Rough figures, taken from calculations and perturbed at random

Formula & Symmetry & Case & Method & Remark & Result \\
\hline
beta-Ga2O3 & C2/m & Hf substituting for Ga paired with the Ga vacancy at nearest-neighbour distance & approximate HSE06 & the host may rearrange around Hf_Ga–v_Ga(+1); Hf_Ga–v_Ga can rearrange into a lower defect; v_Ga can rearrange into a lower defect & pair binding energy (Hf_Ga(+1) + v_Ga(0) → Hf_Ga–v_Ga(+1)) 0.11 eV \\
ferroelectric orthorhombic HfO2 & - & 1NN complex of the Sr-on-Hf substitution with interstitial H & approximate HSE06 & - & neutral binding energy 4.2 eV \\
alpha-quartz SiO2 & P3221 & complex of As in place of one Si atom and an As_Si substitution & approximate HSE06 & the host may rearrange around As_Si–As_Si(0) & binding energy with the Fermi level at mid-gap 0.97 eV \\